Surrogate-model predictions

ML-predicted HSE06 predicts that a Sb atom occupying a C site beside Pt substituting for C in diamond has a pair binding energy at total charge -1 of 3.31 eV. ML-HSE06 predicts that Sc on the C site paired with substitutional Zr on the Si sublattice in 4H-SiC (space group P63mc) has a binding energy with the Fermi level at the valence band's top of 0.9 eV. estimated HSE06 gives the nearest-neighbour pair of one Cl atom in an interstitial position and the Hf interstitial in hafnon, HfSiO4 a charge-conserving binding energy for Cl_i(0) + Hf_i(+4) → Cl_i–Hf_i(+4) of 0.52 eV. surrogate HSE06 gives C on As's site next to interstitial H in zinc-blende GaAs a binding energy with pair and constituents neutral of 2.71 eV.